Estimates from a network trained on simulations for materials that may not exist:

Within ML-r2SCAN+rVV10, C26H38N2 (space group P-1) is found to have an energy of formation of -0.1 eV/atom.

IrOsP7Si (space group P2_1) was studied in ML-r2SCAN, where its energy of formation equals -0.5 eV/atom.

LaZn5Zr4 (space group P4/mmm) was studied in ML-r2SCAN, where its energy of formation equals -0.3 eV/atom.

Within ML-r2SCAN, Pd14SbZn (space group Amm2) is found to have an energy of formation of -0.2 eV/atom.